* largely disordered PbZn on amorphous Al2O3: ML-r2SCAN (remark: a learned potential made the glass; this method failed a lab check) Φ_m,eff 3.95 eV